Machine-learning estimates, not calculations

hexagonal zirconium diboride (10-11) on cubic yttrium dihydride (111)
functional: ML-r²SCAN+rVV10
separation work: 2 J/m^2

hexagonal titanium(10-10) on rhombohedral barium hexafluorotitanate (01-12)
functional: ML-r²SCAN+rVV10
remark: this method failed a lab check: work of separation
separation work: 1.5 J/m^2

L12 NbRh₃(100) on hexagonal ruthenium(0001)
functional: ML-r²SCAN+rVV10
separation work: 5.4 J/m^2

Fm-3m Cu(100) on P3121 Se(10-10)
functional: ML-r²SCAN+rVV10
remark: this method failed a lab check: work of separation
separation work: 1.8 J/m^2

monoclinic niobium ditelluride (20-1) on orthorhombic ScAlN₂(100) [wurtzite (11-20)]
functional: ML-r²SCAN+rVV10
remark: this method failed a lab check: work of separation
separation work: 0.8 J/m^2

cubic boron phosphide (100) on cubic lead telluride (110)
functional: ML-r²SCAN+rVV10
separation work: 0.9 J/m^2

Immm K2PtS2(001) on Fdd2 PtF4(010)
functional: ML-r²SCAN+rVV10
separation work: 1.5 J/m^2

P-6m2 MoP(10-10) on Pm-3m SmRh(110)
functional: ML-r²SCAN+rVV10
separation work: 3.1 J/m^2